Machine-learning estimates, not calculations

Crystal	Functional	Remark	Work of separation [J/m²]
W(110) on MoSi2(110) (molybdenum disilicide structure)	estimated r2SCAN+rVV10	this method has passed no lab check, and failed one on pairs that react	5.04
Pm-3m MgAu(111) on Fm-3m Cs2GeF6(111)	estimated r2SCAN+rVV10	this method failed a lab check: work of separation	0.3
cubic TiC(100)/tetragonal NbTe$_{4}$(100) interface	estimated r2SCAN+rVV10	-	0.54
orthorhombic Ru$_{4}$Si$_{3}$(001)/γ′-Cu$_{3}$Al(021) interface	estimated r2SCAN+rVV10	-	3.95
body-centered tetragonal In(110)/tetragonal BPO$_{4}$(100) interface	estimated r2SCAN+rVV10	this method failed a lab check: work of separation	0.28
cubic Nb$_{3}$Al$_{2}$C(100)/wolframite InNbO$_{4}$(010) interface	estimated r2SCAN+rVV10	this method failed a lab check: work of separation	2.46
hcp Lu(0001)/cubic Ti$_{2}$C(110) interface	estimated r2SCAN+rVV10	-	3.73
trigonal Ta$_{2}$C(01$\bar{1}$1)/cuprite Cu$_{2}$O(110) interface	estimated r2SCAN+rVV10	this method failed a lab check: work of separation	2.93
Fm-3m TiC(100) on I-4 Ni3P(100)	estimated r2SCAN+rVV10	-	3.19
rhombohedral NiS(11$\bar{2}$0)/cubic GaN(110) interface	estimated r2SCAN+rVV10	this method failed a lab check: work of separation	1.04
I4/mmm OsAl2(101) on P63/mmc WSe2(0001)	estimated r2SCAN+rVV10	-	0.6
tetragonal ZnCN$_{2}$(100)/rhombohedral Cs$_{2}$O(10$\bar{1}$4) interface	estimated r2SCAN+rVV10	-	0.85
body-centered tetragonal In(101)/orthorhombic Pt$_{2}$Ge$_{3}$(001) interface	estimated r2SCAN+rVV10	-	1.64
TaN(10$\bar{1}$0) (P$\bar{6}$m2)/cubic LiZn(110) interface	estimated r2SCAN+rVV10	-	1.9
cubic Rb$_{2}$SnCl$_{6}$(100)/tetragonal CaO$_{2}$(001) interface	estimated r2SCAN+rVV10	-	0.21
cubic LuPd(110)/cubic BAs(110) interface	estimated r2SCAN+rVV10	this method failed a lab check: work of separation	2.43
orthorhombic Ca$_{3}$AsN(100)/monoclinic ZrSe$_{3}$(001) interface	estimated r2SCAN+rVV10	-	0.97
Pt(111)/C(110) (diamond type) interface	estimated r2SCAN+rVV10	this method failed its lab check	4.18
trigonal TiSe$_{2}$(0001)/fcc Au(111) interface	estimated r2SCAN+rVV10	-	0.84
cubic Ir(110)/tetragonal Zr$_{3}$Te(110) interface	estimated r2SCAN+rVV10	-	6.72
monoclinic NbTe$_{2}$(10$\bar{1}$)/trigonal Te(10$\bar{1}$0) interface	estimated r2SCAN+rVV10	this method failed a lab check: work of separation	0.24
C2/c Pd5B2(100) on P-6m2 MoC(10-10)	estimated r2SCAN+rVV10	-	3.6
P63/mmc Hf(0001) on P6/mmm YCu5(10-10)	estimated r2SCAN+rVV10	-	3.46
P63/mmc Pt2Si3(0001) on Pm-3n Nb3Te(111)	estimated r2SCAN+rVV10	-	4.33